Estimated by a model fitted to DFT

P6/mmm ScB2(0001) on P6/mmm ThIr5(0001) by ML-estimated r2SCAN+rVV10 => work of interfacial separation 6.66 J m⁻²
Fm-3m CoSi2(111) on P63mc GaN(0001)B by ML-estimated r2SCAN+rVV10 (remark: this method failed a lab check: work of separation) => work of interfacial separation 2.28 J m⁻²
orthorhombic PtGe2 (010)/trigonal ZrTe2 (0001) by ML-estimated r2SCAN+rVV10 => work of interfacial separation 0.48 J m⁻²
hexagonal Cr2AlC (0001)/hexagonal NbB2 (11-20) by ML-estimated r2SCAN+rVV10 => work of interfacial separation 4.9 J m⁻²
anti-ThCr2Si2-type Gd2BiO2 (001)/tetragonal LiOH (001) by ML-estimated r2SCAN+rVV10 (remark: this method failed a lab check: work of separation) => work of interfacial separation 0.96 J m⁻²
cubic ZrB12 (110)/AlB2-type YSi2 (11-20) by ML-estimated r2SCAN+rVV10 => work of interfacial separation 2.47 J m⁻²
hexagonal PtSb (10-11)/hexagonal Pt2Ge (10-10) by ML-estimated r2SCAN+rVV10 => work of interfacial separation 2.49 J m⁻²
cubic RuAl (100)/hexagonal CdS (10-10) by ML-estimated r2SCAN+rVV10 (remark: this method failed a lab check: work of separation) => work of interfacial separation 2.28 J m⁻²